Neural-network predictions for known or invented materials:

TiZrBi₂O₇(101) surface (P4₁) by ML-r2SCAN meta-GGA -> ionisation energy 6.0 eV
Zn₃O₂Se(110) surface (Cmc2₁) by ML-r2SCAN meta-GGA -> ionisation energy 6.2 eV
Ag₂GeS₃(100) surface (Cmc2₁) by ML-r2SCAN meta-GGA -> ionisation energy 5.9 eV
BeLi₄N₂(101̄1) surface (R3̄m) by ML-r2SCAN meta-GGA -> ionisation energy 2.9 eV